Q: What does an ML model of a dielectric-dependent hybrid with spin–orbit coupling give for the LaY$_{0.75}$Al$_{0.25}$O$_3$/SrTiO$_3$ interface (substrate: LaScO$_3$(001)) (remark: this method failed a lab check)?
A: The conduction band discontinuity ΔE$_c$ (positive if higher in SrTiO$_3$) is -3.03 eV.

Q: What does an ML model of a dielectric-dependent hybrid with spin–orbit coupling give for the Pb$_{0.5}$Ba$_{0.5}$ZrO$_3$/PbZrO$_3$ interface (substrate: LaLuO$_3$(001)) (remark: this method failed a lab check)?
A: The conduction band discontinuity ΔE$_c$ (positive if higher in PbZrO$_3$) is -0.73 eV.

Task: estimate the ML model of a dielectric-dependent hybrid with spin–orbit coupling result for the β-Ga$_{1.25}$Al$_{0.75}$O$_3$/β-Ga$_{0.5}$Al$_{1.5}$O$_3$ interface (substrate: β-Al$_{1.25}$Ga$_{0.75}$O$_3$(001)) (remark: this method failed a lab check).
Answer: conduction band discontinuity ΔE$_c$ (positive if higher in β-Al$_{1.5}$Ga$_{0.5}$O$_3$) 0.71 eV

Task: estimate the ML model of a dielectric-dependent hybrid with spin–orbit coupling result for the Ba$_{0.5}$Pb$_{0.5}$Zr$_{0.5}$Ge$_{0.5}$O$_3$/CaZrO$_3$ interface (substrate: LaScO$_3$(001)) (remark: this method failed a lab check).
Answer: conduction band discontinuity ΔE$_c$ (positive if higher in CaZrO$_3$) 0.94 eV

Task: estimate the ML model of a dielectric-dependent hybrid with spin–orbit coupling result for the PbHfO$_3$/LaSc$_{0.75}$Al$_{0.25}$O$_3$ interface (substrate: LaInO$_3$(001)) (remark: this method failed a lab check).
Answer: conduction band discontinuity ΔE$_c$ (positive if higher in LaAl$_{0.25}$Sc$_{0.75}$O$_3$) 1.95 eV

Q: What does an ML model of a dielectric-dependent hybrid with spin–orbit coupling give for the β-AlGaO$_3$/β-Ga$_{1.25}$Al$_{0.75}$O$_3$ interface (substrate: β-Al$_{0.25}$Ga$_{1.75}$O$_3$(010)) (remark: this method failed a lab check)?
A: The conduction band discontinuity ΔE$_c$ (positive if higher in β-Al$_{0.75}$Ga$_{1.25}$O$_3$) is -0.32 eV.

Task: estimate the ML model of a dielectric-dependent hybrid with spin–orbit coupling result for the Sr$_{0.5}$Ba$_{0.5}$TiO$_3$/La$_{0.5}$Bi$_{0.5}$Al$_{0.25}$Sc$_{0.75}$O$_3$ interface (substrate: LaScO$_3$(001)) (remark: this method failed a lab check).
Answer: conduction band discontinuity ΔE$_c$ (positive if higher in La$_{0.5}$Bi$_{0.5}$Al$_{0.25}$Sc$_{0.75}$O$_3$) 1.02 eV

Q: What does an ML model of a dielectric-dependent hybrid with spin–orbit coupling give for the LaY$_{0.75}$Ga$_{0.25}$O$_3$/Ba$_{0.5}$Pb$_{0.5}$Zr$_{0.5}$Sn$_{0.5}$O$_3$ interface (substrate: Sr$_{0.5}$Ca$_{0.5}$HfO$_3$(001)) (remark: this method failed a lab check)?
A: The conduction band discontinuity ΔE$_c$ (positive if higher in Ba$_{0.5}$Pb$_{0.5}$Zr$_{0.5}$Sn$_{0.5}$O$_3$) is -1.95 eV.